Cl2CsO3TeTm [P21/c, No. 14]; ML-r2SCAN shifted to the HSE06 gap; direct contribution to the absorption coefficient at 589 nm: 0.0 per μm
P5H5Se2S2 [P1]; ML-r2SCAN+rVV10 shifted to the HSE06 gap; direct contribution to the absorption coefficient at 589 nm: 0.0 per μm